Output of a DFT surrogate for possibly hypothetical materials (not calculations)

When RbTlThCl6 (P-31c) is calculated with ML-r²SCAN+rVV10 shifted to the HSE06 gap, the refractive index at 589 nm (across c) is 1.74.
When LaCeH2S2 (P-6m2) is calculated with ML-r²SCAN shifted to the HSE06 gap, the refractive index at 589 nm (across c) is 2.50.
When VAlO4 (I-4) is calculated with ML-r²SCAN shifted to the HSE06 gap, the refractive index at 589 nm (across c) is 1.66.
When Sr2PdIrO6 (I4/m) is calculated with ML-r²SCAN shifted to the HSE06 gap, the refractive index at 589 nm (across c) is 3.95.